Machine-learning estimates, not calculations

Task: estimate the ML-predicted r2SCAN+rVV10 result for Pm-3m LaCd(110) on P63mc MoN(10-11).
Answer: work of separation 2.67 J/m²

Task: estimate the ML-predicted r2SCAN+rVV10 result for AgMg(110) on BaO-ended BaSnO3(001) (cubic perovskite structure) (remark: this method failed a lab check: a work of adhesion's change between two substrates).
Answer: work of separation 0.74 J/m²